## Y₄Nb₆B₃N₄ (space group #87)
ML-r²SCAN results
phonon-limited resistivity at 300 K: 63 μΩ cm

## a-SiO₂/(Lu,Ta)Ox/a-HfO₂ (Lu:Ta = 75:25 in the interlayer)
ML-r²SCAN results
remark: a learned potential made the glass; this method failed a lab check; the HfO2 is largely crystalline
threshold shift: -0.140 V

## BaCaHf₂Pb₂O₉ (space group #107)
ML-r2SCAN0 results
estimated band gap: 2.95 eV

## monolayer PdS2 on Sn(101)
ML-r2SCAN+rVV10 results
unrelaxed work of separation: 0.43 J/m²

## Sr3Ge(SO4)2(ONa)6·3H2O (space group P63/mmc)
ML-r²SCAN results
mean electron effective mass: 0.54 m_e

## La₂FeSnO₆ (space group #2)
ML-r²SCAN results
static dielectric constant: 22.8

## Y₄ZrSi₇Ag₄ (space group #25)
ML-r²SCAN results
phonon-limited resistivity at 300 K: 35.0 μΩ cm

## amorphous Si54La32In14 oxide
ML-r2SCAN+rVV10 results
remark: a learned potential made the glass
density: 4.42 g/cm³